Properties predicted by machine learning for known or invented materials (not calculations):

Crystal, Space group, Functional, "abs. cross section per particle volume (small sphere in water, 400–700 nm) [μm²/μm³]"
LaSi4Al, Cmmm, ML-r2SCAN, 10.5
Cr4Zr2Hf6N5, P21/m, ML-r2SCAN, 14.2
TiZr4Sc3N8, R-3m, ML-r2SCAN, 47.5
CaTa3Co2GeN5, Pmmm, ML-r2SCAN, 13.0
ErMo3, P21/c, ML-r2SCAN, 10.5
Ge2SeS, R-3m, ML-r2SCAN+rVV10, 6.74
Cu2PdNb, Pmmn, ML-r2SCAN, 11.7
La2PtSn, Fm-3m, ML-r2SCAN, 16.6
Pt2Ni4Ga6Er3, Cmcm, ML-r2SCAN, 20.9
Ca2Ti4InSb3, P-4m2, ML-r2SCAN, 15.2
Mg3VCrB2Au13, P4/mmm, ML-r2SCAN, 19.4
CuV4C2P, P-6m2, ML-r2SCAN, 13.8